Approximate values from a learned model for possibly hypothetical materials

According to ML-DFT-HSE06, the (122) surface of LaBO3 in Ama2 (from the bulk band edges) has an E_vac − E_VBM of 6.84 eV.
According to ML-DFT-r2SCAN, the (111) surface plane of Mo2Ag3Na3O8F2 in P4/mmm, tetragonal (from the bulk band edges) has an E_vac − E_VBM of 5.14 eV.
At the ML-DFT-r2SCAN level, the (11-1) surface of Ag2HfGeO5 in P21/c (from the bulk band edges) shows an E_vac − E_VBM of 6.10 eV.
According to ML-DFT-HSE06, the (1-11) surface plane of Sn2Ba3O7 in P1, triclinic (from the bulk band edges) has an E_vac − E_VBM of 5.50 eV.
According to ML-r²SCAN+U, the (10-11) surface plane of GdFeO3 in R-3, rhombohedral (from the bulk band edges) has an E_vac − E_VBM of 5.95 eV.
According to ML-DFT-HSE06, the (001) surface plane of GaBAs2 in I-42d, tetragonal (from the bulk band edges) has an E_vac − E_VBM of 5.15 eV.
At the ML-r²SCAN+rVV10 level, the (01-12) surface of PbP2S6 in R3 (from the bulk band edges) shows an E_vac − E_VBM of 6.26 eV.
According to ML-DFT-HSE06, the (110) surface plane of Sr3P2H4 in Pna2_1, orthorhombic (from the bulk band edges) has an E_vac − E_VBM of 3.71 eV.
At the ML-DFT-r2SCAN level, the (100) surface of TmAlO3 in Pnma (from the bulk band edges) (remark: 4f levels left out) shows an E_vac − E_VBM of 7.14 eV.
According to ML-DFT-HSE06, the (001) surface of Ac3SbN2 in Pmmn (from the bulk band edges) has an E_vac − E_VBM of 2.62 eV.
According to ML-DFT-r2SCAN, the (112) surface plane of RaO2 in I4/mmm, tetragonal (from the bulk band edges) has an E_vac − E_VBM of 3.54 eV.
At the ML-DFT-HSE06 level, the (110) surface of Ba2PtO2 in I4/mmm (from the bulk band edges) shows an E_vac − E_VBM of 3.56 eV.
According to ML-r²SCAN+rVV10, the (112) surface plane of Cs3BS3 in P2_1/c, monoclinic (from the bulk band edges) has an E_vac − E_VBM of 3.45 eV.
At the ML-r²SCAN+rVV10 level, the (11-20) surface plane of ZnK6S4 in P6_3mc, hexagonal (from the bulk band edges) shows an E_vac − E_VBM of 2.82 eV.
At the ML-DFT-r2SCAN level, the (01-1) surface plane of Ga2Ca2O5 in P-1, triclinic (from the bulk band edges) shows an E_vac − E_VBM of 5.87 eV.
At the ML-DFT-HSE06 level, the (01-12) surface plane of Cd2MgO3 in P-3m1, trigonal (from the bulk band edges) shows an E_vac − E_VBM of 5.84 eV.
At the ML-DFT-r2SCAN level, the (121) surface plane of Ga2BeSiAs4 in I-4, tetragonal (from the bulk band edges) shows an E_vac − E_VBM of 5.26 eV.
According to ML-DFT-r2SCAN, the (010) surface plane of TeO2 (tellurium(IV) oxide) in P2_1/c, monoclinic (from the bulk band edges) has an E_vac − E_VBM of 6.15 eV.
According to ML-r²SCAN+U, the (310) surface plane of InSrRbO3 in Cmcm, orthorhombic (from the bulk band edges) has an E_vac − E_VBM of 4.42 eV.
At the ML-DFT-r2SCAN level, the (116) surface plane of CdCu2GeTe2S2 in C2, monoclinic (from the bulk band edges) shows an E_vac − E_VBM of 5.17 eV.
At the ML-DFT-HSE06 level, the (110) surface plane of B2AsSb in I-42d, tetragonal (from the bulk band edges) shows an E_vac − E_VBM of 4.98 eV.
At the ML-DFT-HSE06 level, the (011) surface plane of Hg3Mg8SrS12 in P1, triclinic (from the bulk band edges) shows an E_vac − E_VBM of 6.64 eV.
According to ML-DFT-r2SCAN, the (10-1) surface of Ba2SiO4 in P21/c (from the bulk band edges) has an E_vac − E_VBM of 5.20 eV.
According to ML-r²SCAN+rVV10, the (11-20) surface plane of Si3GeTe4 in R3m, rhombohedral (from the bulk band edges) has an E_vac − E_VBM of 4.36 eV.
At the ML-r²SCAN+U level, the (241) surface plane of TiCr2Ho2MgO9 in Cmmm, orthorhombic (from the bulk band edges) (remark: 4f levels left out) shows an E_vac − E_VBM of 5.79 eV.
At the ML-DFT-r2SCAN level, the (0001) surface plane of AgAlO2 (silver aluminum oxide) in R-3m, rhombohedral (from the bulk band edges) shows an E_vac − E_VBM of 3.83 eV.
According to ML-DFT-HSE06, the (150) surface of BaSrBeAs2 in Cmc21 (from the bulk band edges) has an E_vac − E_VBM of 3.15 eV.
At the ML-DFT-HSE06 level, the (102) surface plane of α-copper iodate (from the bulk band edges) shows an E_vac − E_VBM of 7.91 eV.
At the ML-DFT-r2SCAN level, the (101) surface plane of Ga8Cu7TlO16 in P1, triclinic (from the bulk band edges) shows an E_vac − E_VBM of 5.24 eV.
At the ML-DFT-r2SCAN level, the (100) surface plane of RuSmO3Cl in C2/m, monoclinic (from the bulk band edges) (remark: 4f levels left out) shows an E_vac − E_VBM of 6.17 eV.
According to ML-DFT-r2SCAN, the (101) surface plane of Ge2BAs in I-42d, tetragonal (from the bulk band edges) has an E_vac − E_VBM of 4.57 eV.
At the ML-DFT-r2SCAN level, the (010) surface plane of KIO2F2 (potassium difluorodioxoiodate) in Cmcm, orthorhombic (from the bulk band edges) shows an E_vac − E_VBM of 7.28 eV.